a film of fluorite ThO2(111) on rhombohedral MnTiO3(01-12) was studied in ML-r2SCAN+rVV10 with HSE06 band edges, where its ΔEv (ThO2 relative to MnTiO3) equals -1.60 eV.

Within ML-r2SCAN+rVV10 with HSE06 band edges, R-3m B6As(0001) on 4H SiC(0001)B, fit 2 is found to have a ΔEv (B6As relative to SiC) of 0.28 eV.

Within ML-r2SCAN+rVV10 with HSE06 band edges, a film of rhombohedral CuRhO2(01-12) on TiO2(101) [P4_2/mnm] is found to have a ΔEv (CuRhO2 relative to TiO2) of 1.37 eV.

Within ML-r2SCAN+rVV10 with HSE06 band edges, P4/nmm BaHfN2(001) on Fd-3m Ge(110) is found to have a ΔEv (BaHfN2 relative to Ge) of -0.50 eV.